# Machine-learning estimates

ML-DFT-r2SCAN run on Sc5CuMn4 (P4/mmm) finished: plasma frequency = 3.6 eV
ML-r2SCAN+rVV10, from the Fermi surface run on cubic Ta2KO6 (Fm-3m) finished: mean plasma frequency = 2.2 eV
ML-r2SCAN, from the Fermi surface run on Hf2Sb (P63/mmc) finished: mean plasma frequency = 2.9 eV
ML-DFT-r2SCAN run on monoclinic In5CuSr (Cm) finished: plasma frequency = 5.0 eV
ML-DFT-r2SCAN run on trigonal CuAsTe (P-3m1) finished: plasma frequency = 3.8 eV
ML-DFT-r2SCAN run on rhombohedral GaPt3Sr2 (R-3m) finished: plasma frequency = 4.6 eV
ML-DFT-r2SCAN run on orthorhombic CdZr3O (Cmcm) finished: plasma frequency = 3.3 eV
ML-DFT-r2SCAN run on orthorhombic Cr2LaSi (Pnma) finished: plasma frequency = 1.5 eV